These calculated values have been blurred a little, so none is exact

Q: What does approximate HSE06 give for the Sr_Hf-Ti_Hf complex in HfZrO4 (Pc) (an ordered alloy)?
A: The binding energy with the Fermi level at the conduction band's bottom is -0.38 eV.

Task: estimate the approximate HSE06 result for the first-neighbour pair formed by a single Al atom replacing Si and an interstitial C atom in silicon (remark: Al_Si–C_i can rearrange into a lower defect).
Answer: equilibrium binding energy at the conduction band's bottom 0.25 eV

Task: estimate the approximate HSE06 result for a V_Y vacancy beside a V_O vacancy in bixbyite Y2O3.
Answer: fixed-charge binding energy for v_O(+1) + v_Y(-3) → v_O–v_Y(-2) 1.39 eV

Task: estimate the approximate HSE06 result for a Mg_Cu substitution paired with substitutional magnesium on the copper sublattice in Cu2O (Pn-3m) (remark: the host may rearrange around Mg_Cu–Mg_Cu(0)).
Answer: binding energy (positive if they attract) (Mg_Cu(0) + Mg_Cu(0) → Mg_Cu–Mg_Cu(0)) 2.07 eV

Q: What does approximate HSE06 give for B on Si's site next to interstitial Li in alpha-quartz SiO2 (P3221)?
A: The binding energy (attraction positive) for B_Si(0) + Li_i(+1) → B_Si–Li_i(+1) is 0.02 eV.

Task: estimate the approximate HSE06 result for C occupying one O site and substitutional Nb on the Zr site on neighbouring sites in monoclinic ZrO2 (P21/c).
Answer: binding energy when E_F lies at the conduction band's bottom -0.62 eV

Task: estimate the approximate HSE06 result for a vacancy on the Si sublattice immediately neighbouring the V_C defect in 3C-SiC (remark: v_Si can rearrange into a lower defect).
Answer: binding energy (attraction positive) for v_C(+2) + v_Si(-1) → v_C–v_Si(+1) 3.51 eV

Task: estimate the approximate HSE06 result for Li in place of one Mg atom beside Al in place of one Mg atom in MgO (Fm-3m).
Answer: binding energy in the neutral charge state 6.97 eV

Q: What does approximate HSE06 give for a missing F atom beside the F vacancy in CaF2 (Fm-3m)?
A: The binding energy (positive if they attract) (v_F(0) + v_F(+1) → v_F–v_F(+1)) is 0.42 eV.

Q: What does approximate HSE06 give for a nearest-neighbor pair of a Ge atom occupying an Al site and a Be_Al substitution in wurtzite AlN (P63mc)?
A: The fixed-charge binding energy (q = +1) is -0.2 eV.

Task: estimate the approximate HSE06 result for Fe at a Ga site paired with Zn in place of one Ga atom in wurtzite GaN.
Answer: Fermi-level-dependent binding energy at the conduction band's bottom -0.51 eV

Q: What does approximate HSE06 give for substitutional In on the Hf site in the first coordination shell of the Lu-on-Hf substitution in monoclinic HfO2 (P21/c)?
A: The association energy for In_Hf(-1) + Lu_Hf(-1) → In_Hf–Lu_Hf(-2) is -0.09 eV.

Q: What does approximate HSE06 give for an empty S lattice site next to the C_S substitutional defect in 2H-MoS2?
A: The binding energy, neutral complex from neutral partners is 1.45 eV.

Q: What does approximate HSE06 give for an Al atom occupying a C site paired with Sn at a C site in diamond?
A: The Fermi-level-dependent binding energy at the valence band's top is 3.41 eV.

Q: What does approximate HSE06 give for oxygen in place of one selenium atom next to a tungsten vacancy in 2H-WSe2 (P63/mmc)?
A: The binding energy (positive if they attract) (Fermi level at mid-gap) is 0.65 eV.

Q: What does approximate HSE06 give for a S atom occupying a P site next to a vacant P site in zinc-blende GaP (F-43m) (remark: the host may rearrange around S_P–v_P(0); S_P–v_P can rearrange into a lower defect; v_P can rearrange into a lower defect)?
A: The binding energy associated with S_P(+1) + v_P(-1) → S_P–v_P(0) is 0.66 eV.

Q: What does approximate HSE06 give for Y at a site normally held by Hf and B at a site normally held by Si on neighbouring sites in HfSiO4 (I41/amd)?
A: The binding energy (positive if they attract) (B_Si(0) + Y_Hf(-1) → B_Si–Y_Hf(-1)) is -0.02 eV.

Task: estimate the approximate HSE06 result for Sr on La's site next to interstitial H in rhombohedral LaAlO3.
Answer: binding energy in the neutral charge state 5.26 eV

Task: estimate the approximate HSE06 result for the O vacancy immediately neighbouring the Ge_La substitutional defect in hexagonal La2O3 (P-3m1).
Answer: binding energy (positive if they attract) (Ge_La(-3) + v_O(0) → Ge_La–v_O(-3)) 1.59 eV

Q: What does approximate HSE06 give for O on the P site paired with a vacancy on the In site in cubic InP (F-43m) (remark: O_P–v_In(+2) can rearrange into a lower defect; O_P–v_In can rearrange into a lower defect; the host may rearrange around O_P–v_In(+2); v_In(0) can rearrange into a lower defect; the host may rearrange around v_In(0); v_In can rearrange into a lower defect)?
A: The binding energy for O_P(+1) + v_In(0) + h⁺ → O_P–v_In(+2) is 1.54 eV.

Q: What does approximate HSE06 give for a complex of phosphorus on the silicon site and an antimony atom occupying a silicon site in zinc-blende SiGe (an ordered alloy) (remark: P_Si(+1) can rearrange into a lower defect)?
A: The binding energy, neutral complex from neutral partners is -0.81 eV.

Task: estimate the approximate HSE06 result for the F_O-V_O pair in bixbyite Sc2O3.
Answer: energy released by the reaction F_O(-1) + v_O(0) → F_O–v_O(-1) 0.34 eV

Task: estimate the approximate HSE06 result for Mg replacing a Ti atom next to a Mg atom occupying a Ti site in rutile TiO2 (P42/mnm) (remark: sensitive to the host's soft mode; the host may rearrange around Mg_Ti–Mg_Ti(0)).
Answer: binding energy (positive if they attract) (between neutral defects) 0.75 eV

Q: What does approximate HSE06 give for a nearest-neighbor pair of a vacancy on the zinc site and chlorine in place of one sulfur atom in zinc-blende ZnS (remark: the host may rearrange around Cl_S–v_Zn(+1))?
A: The pair binding energy (Cl_S(+1) + v_Zn(0) → Cl_S–v_Zn(+1)) is 0.8 eV.

Task: estimate the approximate HSE06 result for Ti replacing a Si atom beside a C_N substitution in β-Si3N4.
Answer: binding energy (positive if they attract) (between neutral defects) -0.54 eV

Q: What does approximate HSE06 give for substitutional C on the B site with O substituting for N as its nearest neighbour in bulk hexagonal BN?
A: The energy gain upon C_B(-1) + O_N(0) → C_B–O_N(-1) is 1.79 eV.

Task: estimate the approximate HSE06 result for a complex of a vacant oxygen site and a H_i interstitial in beta-Ga2O3 (C2/m) (remark: the atom fills the vacancy).
Answer: binding energy for all-neutral constituents 0.5 eV

Task: estimate the approximate HSE06 result for the O-on-S substitution directly beside one Re atom in place of a host W atom in bulk 2H-WS2 (remark: the donor level of Re_W is probably too deep).
Answer: binding energy (positive if they attract) (O_S(0) + Re_W(+1) → O_S–Re_W(+1)) -0.47 eV

Task: estimate the approximate HSE06 result for a complex of the Zr_Al substitutional defect and Cl on the O sublattice at nearest-neighbour separation in α-Al2O3 (remark: Cl_O–Zr_Al(-1) has rearranged away from the named sites; the host may rearrange around Cl_O–Zr_Al(-1)).
Answer: fixed-charge binding energy for Cl_O(+1) + Zr_Al(-1) + e⁻ → Cl_O–Zr_Al(-1) 1.74 eV

Q: What does approximate HSE06 give for Ga at a site normally held by Cd and substitutional In on the Cd site on neighbouring sites in sphalerite-type CdTe?
A: The binding energy at E_F = mid-gap is -0.59 eV.

Q: What does approximate HSE06 give for a N_O substitution beside aluminum replacing a silicon atom in zircon-type ZrSiO4 (remark: the host may rearrange around Al_Si–N_O(+2))?
A: The binding energy (positive if they attract) (Al_Si(-1) + N_O(+3) → Al_Si–N_O(+2)) is 2.94 eV.

Q: What does approximate HSE06 give for the 1NN complex of substitutional F on the O site with substitutional Ga on the Ge site in rutile GeO2?
A: The complex binding energy, F_O(+1) + Ga_Ge(-1) → F_O–Ga_Ge(0) is 0.94 eV.